ML-r2SCAN+U gives the (100) surface plane of SnTi<sub>2</sub>SrO<sub>6</sub> (#225) (from the bulk band edges) an ionization potential of 4.56 eV. ML-hybrid DFT (HSE06) predicts that the (010) surface plane of MgOHF (#14) (from the bulk band edges) has an ionization potential of 7.73 eV. ML-DFT (r2SCAN) gives the (100) surface plane of URbO<sub>3</sub>Br (#11) (from the bulk band edges) an ionization potential of 6.18 eV. ML-DFT (r2SCAN) gives the (310) surface plane of Bi<sub>4</sub>TiCaO<sub>9</sub> (#5) (from the bulk band edges) an ionization potential of 5.59 eV. ML-r2SCAN+rVV10 gives the (131) surface of Sr5GeTe6 (C2/m) (from the bulk band edges) an ionization potential of 4.67 eV. ML-hybrid DFT (HSE06) predicts that the (110) surface plane of Cu<sub>2</sub>Lu<sub>2</sub>O<sub>5</sub> (#55) (from the bulk band edges) has an ionization potential of 5.73 eV. ML-DFT (r2SCAN) predicts that the (001) surface of Sn3(AsO4)2 (P21/c) (from the bulk band edges) has an ionization potential of 5.93 eV. ML-hybrid DFT (HSE06) predicts that the (201) surface plane of PtSrGeO<sub>5</sub> (#15) (from the bulk band edges) has an ionization potential of 6.30 eV. ML-DFT (r2SCAN) gives the (001) surface plane of AlY<sub>3</sub>La<sub>3</sub>Sb<sub>9</sub>Se<sub>24</sub> (#4) (from the bulk band edges) an ionization potential of 5.67 eV. ML-DFT (r2SCAN) gives the (211) surface plane of Ga<sub>2</sub>Y<sub>6</sub>PtO<sub>8</sub> (#225) (from the bulk band edges) an ionization potential of 3.40 eV. ML-r2SCAN+U gives the (011) surface plane of CoFeP<sub>2</sub>O<sub>8</sub> (#1) (from the bulk band edges) an ionization potential of 8.52 eV. ML-hybrid DFT (HSE06) gives the (20-1) surface plane of HgRa<sub>2</sub>BaAs<sub>4</sub>P<sub>2</sub> (#10) (from the bulk band edges) an ionization potential of 3.56 eV. ML-hybrid DFT (HSE06) predicts that the (11-20) surface plane of MgSrS<sub>3</sub> (#186) (from the bulk band edges) has an ionization potential of 4.95 eV. ML-DFT (r2SCAN) predicts that the (100) surface plane of Zn<sub>2</sub>InSb<sub>4</sub>AuO<sub>12</sub> (#41) (from the bulk band edges) has an ionization potential of 5.57 eV. ML-DFT (r2SCAN) predicts that the (100) surface of HfZrON2 (I4mm) (from the bulk band edges) has an ionization potential of 4.95 eV. ML-hybrid DFT (HSE06) predicts that the (311) surface of Zr26MoO54 (Fm-3m) (from the bulk band edges) has an ionization potential of 6.19 eV.